Surrogate-model predictions

Q: What does estimated HSE06 give for Be occupying one Hf site adjacent to Li at a site normally held by Hf in polar orthorhombic HfO2 (remark: shallow levels aren't counted)?
A: The -1/-2 ionization level above the VBM is 1.77 eV.

Q: What does ML-predicted HSE06 give for P on C's site next to Ru on Si's site in 3C-SiC (space group F-43m)?
A: The binding energy (positive if they attract) (Fermi level at the conduction band's bottom) is 0.61 eV.